Learned estimates of DFT results for real and hypothetical materials:

When SnCrSe2 (P6_3/mmc, hexagonal) is calculated with ML-PBEsol + SOC, the electron-phonon resistivity at 300 K is 38 uOhm cm.
We ran ML-r²SCAN+rVV10 on Mn3SiSe5 (P-1, triclinic) (remark: without LO-TO splitting) and found that its highest optical phonon frequency at Γ is 441 cm-1.
When the (0001) surface plane of Lu10TaGa4As4 (P-62m, hexagonal) is calculated with ML-RPBE, the ΔE_H (RPBE) is -1.1 eV.
When the interface between iridium (111) and rhombohedral trifluoride-structured aluminum fluoride (01−12) is calculated with ML-r²SCAN+rVV10 with HSE06 band edges, the Schottky barrier Φn is 2.4 eV.
We ran ML-r²SCAN+rVV10 on CsNpH2Cl8 (P-1, triclinic) and found that its effective mass of a hole (m*h) is 19 mₑ.
We ran ML-r²SCAN+rVV10 on a-HfO2-Y2O3-MgO-Ta2O5 (molar ratio 63.7:21.2:11.2:3.8) (remark: a learned potential made the glass) and found that its E is 132 GPa.
We ran ML-HSE06 with spin-orbit coupling where it matters, averaged at 300 K, over all directions on ZnCd2Se2S (Pmmm) and found that its average hole effective mass (HSE06) is 0.6 mₑ.
We ran ML-r2SCAN on the (11-20) surface plane of TlGa25SbAs25 (R3, rhombohedral) and found that its surface energy is 0.6 J/m2.
When C6H4PbS2 (P2_1/c, monoclinic) is calculated with ML-r²SCAN+rVV10, the effective mass of a hole (m*h) is 1.1 mₑ.
We ran ML-r²SCAN+rVV10 with HSE06 band edges on a missing tellurium atom in CsErHgTe3 (Cmcm, orthorhombic) (remark: further charges may be stable; 4f levels left out) and found that its trap level Et − Ev (1+/0) is 0.3 eV.
We ran ML-r²SCAN+U on a neutral O vacancy in TiSbO3(CO2) (Cm) (O-rich) and found that its formation enthalpy is 3.9 eV.
When RaWO4 (I4_1/a, tetragonal) is calculated with ML-r2SCAN, the static εr is 9.